Surrogate-model predictions

ML-r2SCAN+rVV10 gives HfPdSn(110) deposited on BiAlO3(11-20) an ideal work of separation of 2.62 J/m2.